Properties predicted by machine learning for possibly hypothetical materials.

According to an ML model of a dielectric-dependent hybrid + spin-orbit coupling, the Ba0.5Pb0.5Ti0.5Ge0.5O3/PbZrO3 heterojunction, (001) orientation, at the in-plane lattice constant of PbHf0.25Sn0.75O3 (remark: this method failed a lab check) has a hole barrier from the first layer into the second of -0.4 eV.